# Learned estimates of DFT results for known or invented materials (not first-principles results)

At the ML-r2SCAN+rVV10 level, La₈Ni₂AsSe₃S₈ [R3m, no. 160] shows a Drude plasma energy ħΩ_p of 1.05 eV.
At the ML-r²SCAN level, Pd5AgGa6 [Immm] shows a Drude plasma energy ħΩ_p of 6.62 eV.
At the ML-r²SCAN level, Co₂Pd₂Pt₃ [C2/m, no. 12] shows a Drude plasma energy ħΩ_p of 4.86 eV.
At the ML-r²SCAN level, Pr2Co14Al3 [R-3m] shows a Drude plasma energy ħΩ_p of 3.00 eV.
According to ML-r²SCAN, Zr6GaBi [Pm-3] has a Drude plasma energy ħΩ_p of 3.60 eV.
According to ML-r²SCAN, Ti₅Ga₁₁ [P4mm, no. 99] has a Drude plasma energy ħΩ_p of 3.23 eV.
According to ML-r2SCAN, from the Fermi surface, Li₂CoSi₃ [P6₃/mmc, no. 194] has an average plasma frequency of 4.01 eV.
According to ML-r²SCAN, Ta₃Mn₂Cu₁₂Mo₂Pd₃ [P2/m, no. 10] has a Drude plasma energy ħΩ_p of 2.76 eV.
According to ML-r²SCAN, Eu₂AgAl₃ [Fmmm, no. 69] has a Drude plasma energy ħΩ_p of 2.92 eV.
At the ML-r²SCAN level, Ba3Mg3In6SnIr9 [Cmcm] shows a Drude plasma energy ħΩ_p of 2.68 eV.
According to ML-r²SCAN, Co₂AgZn₃ [Cmmm, no. 65] has a Drude plasma energy ħΩ_p of 5.16 eV.
According to ML-r²SCAN, La₃Zr₂P₂N₄ [I4/mmm, no. 139] has a Drude plasma energy ħΩ_p of 2.25 eV.
At the ML-r²SCAN level, In4AlSn3 [R3] shows a Drude plasma energy ħΩ_p of 6.47 eV.
According to ML-r²SCAN, CaPdSb2 [P4/mmm] has a Drude plasma energy ħΩ_p of 5.61 eV.
At the ML-r²SCAN level, Ni₁₅PtAl₄ [P4/mmm, no. 123] shows a Drude plasma energy ħΩ_p of 3.48 eV.
According to ML-r²SCAN, LaZn₃Ga₄ [P4/mmm, no. 123] has a Drude plasma energy ħΩ_p of 5.13 eV.